Machine-learning estimates, not calculations

When Im-3m V(110) on P4/mbm Hf3Ge2(100) is calculated with ML-estimated r2SCAN+rVV10, the W_sep is 3.94 J m-2. We ran ML-estimated r2SCAN+rVV10 on SnO2 (110) (P4_2/mnm) grown on CdF2 (111) (Fm-3m) and found that its W_sep is 1.36 J m-2. When Sr4P2O (001) (I4/mmm) grown on Rb2ZnCl4 (001) (Pnma) is calculated with ML-estimated r2SCAN+rVV10, the W_sep is 0.41 J m-2. When TaAs2 (20-1) (C2/m) grown on Os (10-11) (P6_3/mmc) is calculated with ML-estimated r2SCAN+rVV10, the W_sep is 3.74 J m-2. We ran ML-estimated r2SCAN+rVV10 on Nb2B3 (111) (Cmcm) grown on MoSi2 (110) (I4/mmm) and found that its W_sep is 3.4 J m-2. When AlNbO4 (20-1) (C2/m) grown on MoO3 (100) (Pnma) is calculated with ML-estimated r2SCAN+rVV10, the W_sep is 0.36 J m-2. We ran ML-estimated r2SCAN+rVV10 on MgPd (110) (Pm-3m) grown on CaZrO3 (100) (Pnma) (remark: this method failed a lab check: work of separation) and found that its W_sep is 1.46 J m-2. When YSe (100) (Fm-3m) grown on AlSb (110) (F-43m) is calculated with ML-estimated r2SCAN+rVV10 (remark: this method failed a lab check: work of separation), the W_sep is 0.82 J m-2. We ran ML-estimated r2SCAN+rVV10 on Fm-3m Cs2PbCl6(100) on R-3c LaAlO3(01-12) and found that its W_sep is 0.65 J m-2. We ran ML-estimated r2SCAN+rVV10 on a film of Pd (001) on MoSi2 (101) (remark: this method has passed no lab check, and failed one on pairs that react) and found that its W_sep is 4.43 J m-2. We ran ML-estimated r2SCAN+rVV10 on WB2 (0001) (P6_3/mmc) grown on ZnS (110) (F-43m) (remark: this method failed a lab check: work of separation) and found that its W_sep is 2.71 J m-2. When BaMoO3 (110) (Pm-3m) grown on Ni3Si (110) (Pm-3m) is calculated with ML-estimated r2SCAN+rVV10, the W_sep is 1.92 J m-2.